Estimates, from a fitted model

For each compound: ML-estimated maximum zone-centre phonon frequency [cm⁻¹]; ML-estimated Debye temperature [K]; ML-estimated mean atomic volume [Å³]
ScSbO4 802 611 11.5
cubic Ge$_{0.82}$Al$_{0.18}$ (Fd$\bar{3}$m) 342 337 21
BaDyZn2P3 325 309 22
CdSn$_2$Se$_4$ 205 175 26
La$_2$Li$_{0.68}$Cu$_{0.32}$O$_4$ 655 386 13.4
SiNiSe 406 399 15.5
Cs$_3$SbO$_4$ 700 169 24
Ba6B2S9 839 231 27